Values estimated by a neural network (not simulated directly).

Compound, Symmetry, System, Functional, Remark, Result
In3GaAs4, P-43m, "H interstitial, at the chemical potential limit most favorable to the defect", ML-r²SCAN+rVV10 with HSE06 band edges, further charges may be stable, formation energy with Fermi level in mid gap 1.52 eV
ZnIn2GeN4, I-42m, Ge-site Sb, "an ML model of the study of a defect (r²SCAN, against HSE06's band edges)", further charges may be stable, "defect's formation energy in mid-gap, under the growth that favours it 0.26 eV"
Zn4GaSbSe6S, P21/c, "interstitial Sb, at the chemical potential limit most favorable to the defect", ML-r²SCAN+rVV10 with HSE06 band edges, further charges may be stable, formation energy with Fermi level in mid gap 2.10 eV
Ba4Pu3O10, Fmm2, "interstitial Ba, at the chemical potential limit most favorable to the defect", ML-r²SCAN with HSE06 band edges, further charges may be stable, formation energy with Fermi level in mid gap 2.25 eV
BeCdGe2As4, I-4, "Ge-site Ga, at the chemical potential limit most favorable to the defect", ML-r²SCAN+rVV10 with HSE06 band edges, further charges may be stable, formation energy with Fermi level in mid gap -0.14 eV
BaZrN2, P4/nmm, "Zr-site W, at the chemical potential limit most favorable to the defect", ML-r²SCAN with HSE06 band edges, further charges may be stable, formation energy with Fermi level in mid gap -0.03 eV
Mg9Nb4SbO20, P4/n, "interstitial Sb, at the chemical potential limit most favorable to the defect", ML-r²SCAN with HSE06 band edges, further charges may be stable, formation energy with Fermi level in mid gap 4.28 eV
CuHg2AlSe4, I-4, "H interstitial, at the chemical potential limit most favorable to the defect", ML-r²SCAN+rVV10 with HSE06 band edges, further charges may be stable, formation energy with Fermi level in mid gap 1.18 eV
ThNBr, P4/nmm, "Br-site Se, at the chemical potential limit most favorable to the defect", ML-r²SCAN+rVV10 with HSE06 band edges, further charges may be stable, formation energy with Fermi level in mid gap 0.24 eV
SmBi2O4Br, P4/mmm, S on Br's site, "an ML model of the study of a defect (r²SCAN, against HSE06's band edges, with one trapped carrier's self-interaction removed)", further charges may be stable, "defect's formation energy in mid-gap, under the growth that favours it 0.80 eV"
CdSe, F-43m, "Cd on Se's site, in the growth that favours it most", ML-r²SCAN+rVV10 with HSE06 band edges, further charges may be stable, formation energy with Fermi level in mid gap 1.18 eV
Gd2Bi4O9, Ibam, "interstitial O, in the growth that favours it most", ML-r²SCAN with HSE06 band edges, further charges may be stable, formation energy with Fermi level in mid gap 0.09 eV